Within ML-r2SCAN with HSE06 band edges, a vacant Cu site (Va_{Cu}) in kamchatkite KCu3O(SO4)2Cl (Pnma) (in the growth that favours it most) (remark: further charges may be stable) is found to have a defect formation energy E^f for a mid-gap Fermi level of 1.7 eV.
AgCoNiAs2 (P4/nmm) was studied in ML-DFT (r2SCAN), where its heat of formation equals -0.1 eV per atom.
Within ML-r2SCAN+rVV10, monolayer zirconium disulfide/nickel(100) is found to have an ideal work of separation (unrelaxed) of 2.1 J/m^2.
LaPdAgSn2 (P4/nmm) was studied in ML-DFT (r2SCAN), where its estimated bandgap energy equals 0.0 eV.
A (111) slab of CdNiSe3O8 (C2) was studied in an ML model of the study of adsorption in HSE06+D4 (starting from r2SCAN's structures), where its OH adsorption energy (HSE06+D4) equals 1.6 eV.
Within ML-r2SCAN+rVV10 with HSE06 band edges, P63/mmc Tm(0001) on P-421m AgYTe2(100) (remark: this method failed a lab check; 4f levels left out) is found to have a φ_Bn of 0.5 eV.
A (331) slab of BaZnSn (F-43m) was studied in ML-r2SCAN+rVV10, where its specific surface energy equals 0.6 J/m^2.
A (101) slab of LaPr2AlN4 (Ima2) was studied in ML-DFT (r2SCAN) (remark: 4f levels left out), where its valence band maximum below the vacuum level equals 3.0 eV.
Within ML-hybrid DFT (HSE06), a (10-12) slab of RbGaZrCl6 (P-31c) (from the bulk band edges) is found to have a valence band maximum below the vacuum level of 6.9 eV.
Within ML-DFT (r2SCAN), SrCo4In2Ge4 (I-42m) is found to have an elastic shear modulus of 76 GPa.
Cu diffusing interstitially in CuTe (P63/mmc) (path: the easiest) was studied in ML-r2SCAN on a learned potential's paths, where its migration energy equals 0.2 eV.
Within ML-r2SCAN+rVV10 on a learned potential's paths, Sr migration by the vacancy mechanism in Sr3SiO (Pnma) (charge: 2, path: the easiest) is found to have a migration energy of 0.5 eV.
An I self-interstitial (I_{i}) in laurionite-type Ba(OH)I was studied in ML-r2SCAN with HSE06 band edges (remark: further charges may be stable), where its (+/0) thermodynamic transition level above the valence band edge equals 1.9 eV.
Within ML-DFT (r2SCAN), TiPdVH6 (P-6m2) is found to have a bulk modulus of 136 GPa.
Within ML-r2SCAN+rVV10, LaC2BrO6 (C2/c) is found to have a valence-band hole effective mass of 6 m_e.
a-Bi0.62In0.2Nb0.18O1.68 was studied in ML-r2SCAN+rVV10 (remark: a learned potential made the glass), where its formation energy relative to the pure elements equals -1.8 eV per atom.